Properties predicted by machine learning.

Formula; Space group; Theory; Result
hexagonal B1 K1 O8 P2 Ra1; P6_3; ML-r2SCAN shifted to the HSE06 gap; efficiency of an ideal solar cell 0.5 μm thick by direct absorption 0.0 %
orthorhombic Sb2 Se1 Zr1; Pmma; ML-r2SCAN+rVV10; states at Fermi level 0.301 per eV per atom
orthorhombic Cu1 Ga2 O1; Pmmm; ML-DFT-r2SCAN; states at Fermi level 0.180 per eV per atom
tetragonal Ag1 Al1 Sr1 Te4 Zn1; I-4; ML-r2SCAN+rVV10; cohesive energy 3.29 eV/atom
orthorhombic In4 O9 P2; Pbam; ML-DFT-r2SCAN; vibrational free energy (1000 K) -240 meV/atom
tetragonal MoSi2(110)/monoclinic ZrSe3(001); -; ML-r2SCAN+rVV10; shortest distance across 2.54 Å
monoclinic Br12 Ca1 Cu1 Hf2; C2; ML-r2SCAN shifted to the HSE06 gap; birefringence at long wavelengths 0.110
triclinic H6 N2 S3 Sn12; P-1; ML-r2SCAN+rVV10 shifted to the HSE06 gap; birefringence at long wavelengths 0.30
orthorhombic Ba1 S4 Sm2; Pnma; ML-r2SCAN+rVV10; cohesive energy 5.79 eV/atom
monoclinic In1 La2 Na3 O6; C2/m; ML-r2SCAN shifted to the HSE06 gap; refractive index at 589 nm 1.90
triclinic Fe1 In2 Mg2 Zr4; P-1; ML-DFT-r2SCAN; elastic constant (C33) 131 GPa
orthorhombic Ba9 Ga9 Mg7 Sn16; Fmm2; ML-DFT-r2SCAN; Poisson ratio 0.251